RuAl(110) deposited on YF<sub>3</sub>(001)
functional: ML-r2SCAN+rVV10 with HSE06 band edges
n-type Schottky barrier: 4.10 eV

Li<sub>3</sub>La<sub>2</sub>Nb<sub>3</sub>Zn<sub>2</sub> (No. 194)
functional: ML-GW (G₀W₀@r2SCAN)
estimated VBM–CBM gap: 0.20 eV

bismuth (No. 166), dilute solid solution of aluminum
functional: ML-r2SCAN+rVV10
solution energy relative to the elemental solute: 0.83 eV

Ca3YPd4 (Im-3m), Y and Ca on each other's sites, charge: 0
functional: ML-r²SCAN
total energy change on exchanging the positions of two nearby atoms: 0.00 eV